Ca3Ir2Sn7 [Cmmm] by ML-r2SCAN → reflectance (550 nm) 48.9 %
BaNbSbO6 [P-31c] by ML-r2SCAN → highest polar longitudinal frequency 709 cm-1